# Neural-network predictions for known or invented materials (not first-principles results)

compound & space group & system & theory & remark & result \\
\hline
Ti3AuN & Cmcm, No. 63 & (131) surface plane & ML-DFT-r2SCAN & - & γ_surf 2.12 J m-2 \\
β-In0.5Ga1.5O3/β-AlGaO3 on β-Al0.5Ga1.5O3(001) & - & - & an ML model of a dielectric-dependent hybrid + spin-orbit coupling & this method failed a lab check & VBO (β-In0.5Ga1.5O3 relative to β-AlGaO3) 0.31 eV \\